Within ML-r2SCAN with HSE06 band edges, aluminum incorporated on the zinc sublattice (Al_Zn) in Zn4P6ON12 [No. 217] (remark: further charges may be stable) is found to have a transition level ε(0/+) measured from the VBM of 3.84 eV.
zirconium niobium indium oxide (Zr3Nb21In7O44) [No. 100] was studied in ML-r²SCAN, where its plasma frequency equals 0.99 eV.
a Nb6SiNi2Au(312) slab [No. 200] was studied in ML-PBEsol, where its electron work function equals 4.09 eV.
A (10-1) slab of lutetium hafnium nitride (Lu2Hf3N6) [No. 12] was studied in ML-r²SCAN, where its E_surf equals 1.32 J/m^2.
Y2ScH3O3 [No. 44] was studied in ML-r2SCANh, where its high-frequency dielectric constant equals 4.35.
LaZnGaPt3Au2 [No. 119] was studied in ML-r²SCAN, where its formation enthalpy equals -0.70 eV per atom.
Within ML-HSE06 + SOC, the Al0.25Ga0.75As0.5P0.5/AlAs1−xPx (x = 0.125) heterojunction grown on GaAs0.9375P0.0625(001) (remark: this method failed a lab check) is found to have a conduction-band offset (AlAs0.875P0.125 minus Al0.25Ga0.75As0.5P0.5) of -0.21 eV.
Within ML-r²SCAN, actinium copper germanide (Ac3Cu4Ge4) [No. 71] is found to have a formation enthalpy of -0.59 eV per atom.
Within ML-r2SCAN with HSE06 band edges, rhodium incorporated on the oxygen sublattice (Rh_O) in ordered Mg0.25Cd0.75O [No. 215] (remark: further charges may be stable) is found to have a transition level ε(0/+) measured from the VBM of 1.38 eV.
the KYS2(0001) [R-3m]/CaSO4(100) [Cmcm] interface was studied in ML-r2SCAN+rVV10 (remark: this method failed a lab check), where its work of separation per unit area equals 0.17 J/m^2.
The neodymium vacancy (V_Nd) in Na5Nd4Ge4O16F [No. 82] was studied in ML-r2SCAN with HSE06 band edges (remark: further charges may be stable; 4f levels left out), where its transition level ε(-/0) measured from the VBM equals 1.45 eV.
Sr2Ca4Ge3Se6O6 [No. 2] was studied in ML-r2SCAN+rVV10 (remark: without LO-TO splitting), where its highest Γ-point phonon frequency equals 768 1/cm.